Task: estimate the ML-r²SCAN on a learned potential's paths result for O vacancy diffusion in cubic Ba<sub>3</sub>PON<sub>3</sub> (P2<sub>1</sub>3) (ion charge: -2, path: the easiest).
Answer: migration barrier 1.4 eV

Task: estimate the ML-r²SCAN on a learned potential's paths result for interstitial Mg (Mg<sub>i</sub>) diffusion in hexagonal magnesium oxide (MgO) (P6<sub>3</sub>mc) (ion charge: 2, path: the easiest).
Answer: migration barrier 1.0 eV

Q: What does ML-r²SCAN on a learned potential's paths give for Au vacancy diffusion in monoclinic Pd<sub>8</sub>Au<sub>2</sub>Al (C2/m) (path: the easiest)?
A: The migration barrier is 1.2 eV.

Task: estimate the ML-r²SCAN on a learned potential's paths result for Li vacancy diffusion in tetragonal Li<sub>4</sub>OBr<sub>2</sub> (I4/mmm) (ion charge: 2, path: the easiest).
Answer: migration barrier 0.2 eV

Task: estimate the ML-r²SCAN on a learned potential's paths result for interstitial Pd (Pd<sub>i</sub>) diffusion in monoclinic Ni<sub>2</sub>MoPd<sub>3</sub>O<sub>11</sub> (C2/m) (ion charge: 3, path: the easiest).
Answer: migration barrier 1.1 eV

Q: What does ML-r²SCAN on a learned potential's paths give for Fe vacancy diffusion in orthorhombic ThFeGe (Pnma) (path: the easiest)?
A: The migration barrier is 1.2 eV.

Task: estimate the ML-HSE06 on a learned potential's paths result for interstitial Te (Te<sub>i</sub>) diffusion in tetragonal CdCaTe<sub>2</sub> (P-4m2) (path: the easiest).
Answer: migration barrier 0.3 eV

Task: estimate the ML-HSE06 on a learned potential's paths result for interstitial Tl (Tl<sub>i</sub>) diffusion in orthorhombic TlCuHfS<sub>3</sub> (Pnma) (ion charge: 1, path: the easiest).
Answer: migration barrier 0.3 eV

Task: estimate the ML-r²SCAN on a learned potential's paths result for O vacancy diffusion in hexagonal AlNbO<sub>3</sub> (P6<sub>3</sub>/mmc) (path: the easiest).
Answer: migration barrier 1.9 eV

Task: estimate the ML-r²SCAN on a learned potential's paths result for interstitial F (F<sub>i</sub>) diffusion in tetragonal ordered KMg<sub>0.5</sub>Zn<sub>0.5</sub>HF<sub>2</sub> (I4/mmm) (ion charge: -1, path: the easiest).
Answer: migration barrier 0.2 eV

Task: estimate the ML-r²SCAN on a learned potential's paths result for interstitial Au (Au<sub>i</sub>) diffusion in orthorhombic ordered Zr<sub>1.5</sub>Ti<sub>0.5</sub>Zn<sub>3</sub>Au (Pnn2) (path: the easiest).
Answer: migration barrier 0.5 eV

Task: estimate the ML-HSE06 on a learned potential's paths result for interstitial Ba (Ba<sub>i</sub>) diffusion in cubic Ba<sub>2</sub>ZrSnO<sub>6</sub> (Fm-3m) (ion charge: 2, path: the easiest).
Answer: migration barrier 0.7 eV

Q: What does ML-r²SCAN on a learned potential's paths give for interstitial Y (Y<sub>i</sub>) diffusion in CsCl-type YAg (path: the easiest)?
A: The migration barrier is 0.4 eV.

Q: What does ML-r²SCAN on a learned potential's paths give for interstitial La (La<sub>i</sub>) diffusion in tetragonal La<sub>6</sub>AuIn<sub>2</sub> (P4<sub>2</sub>/mnm) (path: the easiest)?
A: The migration barrier is 0.3 eV.

Task: estimate the ML-r²SCAN on a learned potential's paths result for Te vacancy diffusion in monoclinic CaSn<sub>4</sub>Te<sub>5</sub> (C2/m) (ion charge: -2, path: the easiest).
Answer: migration barrier 1.0 eV

Q: What does ML-r²SCAN+rVV10 on a learned potential's paths give for Cu migration by the interstitial mechanism in La3CuGeSe7 (P63) (charge: 1, path: the easiest)?
A: The migration barrier is 0.3 eV.

Q: What does ML-r²SCAN on a learned potential's paths give for Sr vacancy diffusion in orthorhombic SrBi<sub>2</sub>O<sub>4</sub> (Pnma) (ion charge: 2, path: the easiest)?
A: The migration barrier is 1.3 eV.

Q: What does ML-r²SCAN+U on a learned potential's paths give for interstitial F (F<sub>i</sub>) diffusion in orthorhombic SrNiF<sub>4</sub> (Cmc2<sub>1</sub>) (ion charge: -1, path: the easiest)?
A: The migration barrier is 0.1 eV.

Task: estimate the ML-HSE06 on a learned potential's paths result for O vacancy diffusion in trigonal oxygen (O) (P3<sub>1</sub>21) (path: the easiest).
Answer: migration barrier 0.6 eV

Q: What does ML-r²SCAN+rVV10 on a learned potential's paths give for Ca vacancy diffusion in rhombohedral calcium (Ca) (R-3m) (path: the easiest)?
A: The migration barrier is 0.3 eV.

Q: What does ML-r²SCAN on a learned potential's paths give for Al migration by the interstitial mechanism in Ga3AlAs4 (Immm) (charge: 3, path: the easiest)?
A: The migration barrier is 0.8 eV.

Q: What does ML-r²SCAN on a learned potential's paths give for interstitial B (B<sub>i</sub>) diffusion in hexagonal ruthenium diboride (RuB<sub>2</sub>) (P6<sub>3</sub>/mmc) (path: the easiest)?
A: The migration barrier is 0.9 eV.

Q: What does ML-HSE06 on a learned potential's paths give for Mg vacancy diffusion in tetragonal MgSnAs<sub>2</sub> (I-42d) (ion charge: 2, path: the easiest)?
A: The migration barrier is 1.0 eV.

Q: What does ML-r²SCAN on a learned potential's paths give for interstitial Si (Si<sub>i</sub>) diffusion in cubic Sc<sub>6</sub>Mn<sub>3</sub>Al<sub>7</sub>Si<sub>16</sub>Ni<sub>28</sub> (Fm-3m) (path: the easiest)?
A: The migration barrier is 1.6 eV.